## trigonal ScNbZn10Ru4 [P-3m1]
ML-DFT-r2SCAN results
free-carrier plasma frequency: 3.1 eV

## IrPd6Ge [Fm-3m]
ML-DFT-r2SCAN results
estimated bandgap energy: 0.0 eV

## trigonal LiAsTeO6 [P312]
ML-DFT-r2SCAN results
enthalpy of formation: -1.4 eV per atom

## trigonal InAg4Pb3Cl12 [P-3m1]
ML-DFT-HSE06 results
estimated bandgap energy: 0.2 eV

## rhombohedral Sn2BiTe [R-3m]
ML-r2SCAN+rVV10 results
estimated bandgap energy: 0.0 eV

## cubic AgCl (100)/tetragonal LaOF (001) heterointerface
ML-r2SCAN+rVV10 with HSE06 band edges results
barrier height for holes going from the film to the substrate: 0.4 eV

## Ta2B on InAlAs2(110)
ML-r2SCAN with HSE06 band edges results
remark: this method failed a lab check
Schottky barrier to the conduction band: 0.4 eV

## orthorhombic Rb2PbO3 [Cmcm], (110) surface plane
ML-DFT-r2SCAN results
IP: 3.5 eV

## Zn0.8125Cd0.1875S0.1875Se0.8125/Ga0.875In0.125As heterostructure grown on GaAs(001)
ML-HSE06 with spin–orbit coupling results
remark: this method failed a lab check
barrier height for electrons going from the first layer to the second layer: -0.1 eV

## triclinic SrZnSi3O8 [P-1]
ML-DFT-r2SCAN results
valence-band hole effective mass: 9 mₑ

## amorphous NbSiZrOx (Nb:Si:Zr = 54:38:8)
ML-r2SCAN+rVV10 results
remark: a learned potential made the glass
energy of formation ΔEf: -2.9 eV per atom

## Sc6Cr5Ni10 [C2]
ML-DFT-r2SCAN results
enthalpy of formation: -0.3 eV per atom

## cubic VTi7 [Im-3m]
ML-DFT-r2SCAN results
electron-phonon resistivity at 300 K: 93 μΩ-cm

## C9H14AgN5S3 [P63/m]
ML-DFT-r2SCAN results
static relative permittivity: 5.1

## orthorhombic Ca2Ga2O5 (110)/cubic C (100) heterointerface
ML-r2SCAN+rVV10 with HSE06 band edges results
barrier height for holes going from the film to the substrate: -0.7 eV

## orthorhombic BaLaLiSe3 [Pnma]
ML-DFT-HSE06 results
estimated bandgap energy: 2.5 eV